Surrogate-model predictions for known or invented materials:

Cs3Se2H (P2_1/c) | ML-r²SCAN+rVV10 | rigidity modulus: 5 GPa
YSi on diamond(001) | ML-r2SCAN | specific interface energy γi: 3.7 J/m²
KHfO(AsO4) (Pna21) | ML-r²SCAN+rVV10 | estimated E_gap: 4.5 eV
VHf4BaTeC3 (Cmm2) | ML-r2SCAN | estimated E_gap: 0.0 eV
Bi3SiS6 (Cmc2_1), (010) face | ML-r²SCAN+rVV10 | surface energy: 0.3 J/m²
Au2SiS3 (P-1) | ML-r²SCAN+rVV10 | estimated E_gap: 1.8 eV
PtMgAg2S4 (P1) | ML-r2SCAN | rigidity modulus: 18 GPa
amorphous Sb66Al34 oxide | ML-r2SCAN (remark: a learned potential made the glass) | form. energy: -2.2 eV per atom
NaKTeBr3Cl3 (Cc) | ML-r²SCAN+rVV10 | compression modulus: 14 GPa
amorphous Co62Zr38 | ML-r2SCAN (remark: a learned potential made the glass) | density (d): 7.8 g/cm³
Sc3YS6 (R3) | ML-r²SCAN+rVV10 | estimated E_gap: 2.1 eV
TaGaSrO5 (C2/c), Fe_Ta center | ML-r²SCAN with HSE06 band edges (remark: further charges may be stable) | (0/−) acceptor level above the valence band: 1.9 eV
Cu3Au(111) coating on scheelite-structured CaMoO4(112) | ML-r²SCAN+rVV10 with HSE06 band edges | Ec − EF at the interface: 0.8 eV
Fm-3m Mg2Ge(111) on top of P6_422 TaSi2(0001), coincidence cell 3 | ML-r²SCAN+rVV10 (remark: this method failed a lab check) | separation work: 1.7 J/m²
a-HfAlOxNy (Hf:Al = 77:23, O:N = 67:33) | ML-r2SCAN (remark: a learned potential made the glass) | static dielectric constant ε0: 20
amorphous Zr52Lu22Hf18Te8 oxide | ML-r²SCAN with HSE06's shift (remark: a learned potential made the glass; this method failed a lab check) | estimated Tauc optical gap: 4.6 eV